Surrogate-model predictions

rhombohedral LaAlO3, K substituting for La next to substitutional Sr on the La site | ML-predicted HSE06 (remark: shallow levels aren't counted) | (-1/-2) level measured from the valence band maximum: 0.77 eV
α-quartz SiO2, nearest-neighbor pair of a C_i interstitial and a Cu_Si substitution | ML-HSE06 (remark: shallow levels aren't counted) | thermodynamic charge transition level (-2/-3) from the valence band: 6.7 eV
3C-SiC, nearest-neighbor pair of bromine in place of one carbon atom and boron on the carbon site | estimated HSE06 (remark: shallow levels aren't counted) | position of the +1/0 level above the VBM: 1.97 eV
HfZrO4 (Pc), nearest-neighbor pair of Se on the O site and a Na atom occupying a Hf site, an ordered alloy | estimated HSE06 (remark: shallow levels aren't counted) | thermodynamic charge transition level (-1/-3) from the valence band: 2.62 eV
silicon, Cl at a site normally held by Si and the H interstitial side by side | ML-estimated HSE06 (remark: shallow levels aren't counted) | transition level above valence band (+2/+1): 0.62 eV
rutile GeO2, F_O-Mg_Ge pair | ML-HSE06 (remark: shallow levels aren't counted) | +1/0 charge-state transition energy above the VBM: 0.53 eV
zinc-blende ZnS, Na on the Zn site next to a N atom at an interstitial site | surrogate HSE06 (remark: shallow levels aren't counted) | E(-1/-2) − E_VBM: 2.09 eV
wurtzite GaN, As_N-F_N pair | ML-HSE06 (remark: shallow levels aren't counted) | +2/0 level, VBM-referenced: 2.37 eV